All values below are estimates from a machine-learned model of what the named method would give, not calculations or measurements. Some random noise has been added.

Modelling interstitial N at the boundary between Si(110) and a film of YC2 (remark: an idealized interface) with ML-estimated r2SCAN, one finds that the segregation energy per atom (most stable interface position minus a position inside the semiconductor) is -1.89 eV.
In this work, the total neutral-cluster binding energy for a single NBiV defect in Ge (Fd-3m) at the ML-estimated HSE06 level is 3.42 eV.
Within ML-estimated HSE06, the pair binding energy (neutral charge states, negative if unbound) for the nearest-neighbour configuration of Hf occupying one Ga site and Mo on the Ga sublattice in zinc-blende GaAs comes to about 0.5 eV.
Here the defect-pair binding energy (all species neutral, positive for attraction) for O at a site normally held by C immediately neighbouring an extra Cr atom between lattice sites in SiC (P63mc) is given by ML-estimated HSE06 as 2.0 eV.
Result for a single Ru interstitial attached to a vacancy with two Se on neighbouring lattice sites in silicon, ML-estimated HSE06 level, attachment energy (one extra neutral interstitial joining a neutral cluster, positive if bound): 2.1 eV.
The ML-estimated r2SCAN value of the work of separation (relaxed separated slabs minus the joined interface, per unit area, with the impurity on its preferred side) for LaPO4(010) (monazite structure) coated with W(110), with 4.6 atoms/nm² of F at the boundary (remark: not checked against measurements) is 0.9 J/m².
Turning to the Zr interstitial attached to a vacancy decorated with three B on adjacent substitutional sites in germanium, the ML-estimated HSE06 neutral-interstitial binding energy amounts to about 4.9 eV.
If ML-estimated r2SCAN is used for an overlayer of Sb(0001) on Zr-ended ZrB2(0001) (aluminium diboride structure) with a sheet density of 1.3e15 Cl atoms per cm² at the buried interface (remark: not checked against measurements), the resulting work of separation (relaxed, with the impurity staying on whichever surface gives the lower energy) is 0.42 J/m2.
For a single C interstitial at the junction of AuSn and Si(001) (remark: an idealized interface), the dopant segregation energy (best interface site relative to the semiconductor interior, negative if the interface is preferred) expected from ML-estimated r2SCAN is about -1.3 eV.
In the case of Ir(111)/rutile-type OsO2(110) with 6.6e14 atoms/cm² of B between film and substrate (remark: not checked against measurements), the relaxed work of separation from ML-estimated r2SCAN is 2.8 J/m².
